Estimates for ideal, clean interfaces

ML-estimated r2SCAN+rVV10 predicts that C2/m TaSb2(001) on Pnma BeAl2O4(100) (remark: this method failed a lab check: work of separation) has an interface separation energy of 1.73 J/m^2.
ML-estimated r2SCAN+rVV10 predicts that monoclinic As2Se3(010)/cubic NaBr(100) has an interface separation energy of 0.25 J/m^2.
ML-estimated r2SCAN+rVV10 gives rutile-type RuO2(100)/monoclinic Ga2O3(100) (remark: this method failed a lab check: work of separation) an interface separation energy of 1.09 J/m^2.
ML-estimated r2SCAN+rVV10 gives hexagonal InN(11-20)/pyrite-type PtAs2(100) an interface separation energy of 2.56 J/m^2.
ML-estimated r2SCAN+rVV10 gives rhombohedral PdCoO2(0001)/hexagonal Na3P(0001) (remark: this method failed a lab check: work of separation) an interface separation energy of 2.35 J/m^2.
ML-estimated r2SCAN+rVV10 predicts that body-centered cubic Mo(110)/orthorhombic La2TiO5(100) (remark: this method failed a lab check: work of separation) has an interface separation energy of 1.81 J/m^2.
ML-estimated r2SCAN+rVV10 gives CuAu-I-type MnPt(110)/antifluorite K2S(110) (remark: this method failed a lab check: work of separation) an interface separation energy of 0.98 J/m^2.
ML-estimated r2SCAN+rVV10 predicts that R-3m Bi(0001) on Pmmn Cu3Ge(100) has an interface separation energy of 0.91 J/m^2.
ML-estimated r2SCAN+rVV10 predicts that RuAl(110) on BaSO4(100) (baryte structure) (remark: this method failed a lab check: a work of adhesion's change between two substrates) has a work of interfacial separation per unit area of 0.59 J/m^2.
ML-estimated r2SCAN+rVV10 gives Fd-3m YRh2(111) on Pm-3m YMg(110) an interface separation energy of 2.89 J/m^2.
ML-estimated r2SCAN+rVV10 predicts that Zn(0001) on OsB2(110) (ruthenium diboride structure) (remark: this method has passed no lab check, and failed one on pairs that react) has a work of interfacial separation per unit area of 1.98 J/m^2.
ML-estimated r2SCAN+rVV10 gives hexagonal Co(10-11)/cubic Co2MnSi(111) an interface separation energy of 4.55 J/m^2.